Learned estimates of DFT results for possibly hypothetical materials:

ML-r2SCAN+rVV10 run on Se13H16F3PO [P-1] finished: predicted band gap = 1.82 eV
ML-DFT (r2SCAN) run on largely disordered AlSi/a-Al2O3, with 4.5 interfacial O atoms per nm² (remark: a learned potential made the glass; this method failed a lab check) finished: effective work function = 3.65 eV
ML-r2SCAN with HSE06 band edges run on La2ScAlO6 [P21/c], Ti atom occupying an Al lattice site (TiAl), at the defect's most favorable μ limit (remark: further charges may be stable) finished: formation energy with Fermi level in mid gap = -0.61 eV
ML-r2SCAN with HSE06's shift run on non-crystalline HfO2-SiO2-ZrO2 (molar ratio 53:27:20) (remark: a learned potential made the glass; this method failed a lab check) finished: predicted Tauc gap = 5.52 eV